# Output of a DFT surrogate for known or invented materials (not first-principles results)

Sr9CdO10 (C2/m, monoclinic)
functional: ML-r2SCAN
electron effective mass: 0.45 mₑ

GaH2P3O10·2H2O (P2/c, monoclinic)
functional: ML-r2SCAN+rVV10
electron effective mass: 0.54 mₑ

NpMn3O6 (R3, rhombohedral)
functional: ML-r2SCAN+U
electron effective mass: 5.0 mₑ

C14H14BrNO (P-1, triclinic)
functional: ML-r2SCAN+rVV10
electron effective mass: 5.9 mₑ

Na4Tl2Ni5O15 (P21)
functional: ML-r2SCAN+U
electron effective mass: 3.2 mₑ

KRb9Na2Br12 (Pmm2, orthorhombic)
functional: ML-r2SCAN+rVV10
electron effective mass: 0.39 mₑ

AlVO(BO3) (Pnma, orthorhombic)
functional: ML-r2SCAN+U
electron effective mass: 0.83 mₑ

Ag2Cu2TiS4 (I-42m, tetragonal)
functional: ML-r2SCAN
electron effective mass: 1.61 mₑ

C12H10NiISi6 (P-1)
functional: ML-r2SCAN+rVV10
electron effective mass: 5.6 mₑ

La2(SO3)3 (Pnnm, orthorhombic)
functional: ML-r2SCAN
electron effective mass: 9.8 mₑ

AgMgSeI (Cm, monoclinic)
functional: ML-r2SCAN+rVV10
electron effective mass: 0.237 mₑ

Sr2Ag5BiTe6 (C2/m, monoclinic)
functional: ML-r2SCAN
electron effective mass: 0.34 mₑ